Surrogate-model predictions

Task: estimate the ML-predicted r²SCAN+rVV10 result for tetragonal Zr2Si(001) covered by L21 Co2MnAl(100).
Answer: separation work 4.32 J m-2

Q: What does ML-predicted r²SCAN+rVV10 give for monoclinic NiPS3(001) covered by hexagonal Hf2S(0001) (remark: this method failed a lab check: work of separation)?
A: The separation work is 4.05 J m-2.

Task: estimate the ML-predicted r²SCAN+rVV10 result for P63/mcm Zr5Si3(0001) on P-6m2 LiPd(0001).
Answer: separation work 3.55 J m-2

Task: estimate the ML-predicted r²SCAN+rVV10 result for Pmn21 WTe2(001) on I-42d CuGaS2(101) (remark: this method failed a lab check: work of separation).
Answer: separation work 0.3 J m-2

Q: What does ML-predicted r²SCAN+rVV10 give for cubic TlBr(110) covered by orthorhombic Sc2Te3(001)?
A: The separation work is 0.63 J m-2.

Task: estimate the ML-predicted r²SCAN+rVV10 result for cubic Fe(110) covered by cubic LiZn(100).
Answer: separation work 2.71 J m-2

Task: estimate the ML-predicted r²SCAN+rVV10 result for cubic LaSb(100) covered by rhombohedral NiS(02-21).
Answer: separation work 1.34 J m-2

Q: What does ML-predicted r²SCAN+rVV10 give for rhombohedral KErS2(0001) covered by trigonal SrZn2P2(0001)?
A: The separation work is 0.34 J m-2.

Task: estimate the ML-predicted r²SCAN+rVV10 result for Pd(111) on TiSi-ended Ti5Si3(0001) (Mn5Si3 structure) (remark: this method has passed no lab check, and failed one on pairs that react).
Answer: ideal work of separation (W_sep) 4.61 J m-2

Q: What does ML-predicted r²SCAN+rVV10 give for fcc Pt(110) covered by AuCu3-type TmIn3(110)?
A: The separation work is 4.26 J m-2.

Task: estimate the ML-predicted r²SCAN+rVV10 result for Pnma Ni2Si(100) on I4/m Nb5Te4(100).
Answer: separation work 1.25 J m-2

Q: What does ML-predicted r²SCAN+rVV10 give for orthorhombic SiS2(100) covered by hexagonal Ti2AlC(0001) (remark: this method failed a lab check: work of separation)?
A: The separation work is 2.5 J m-2.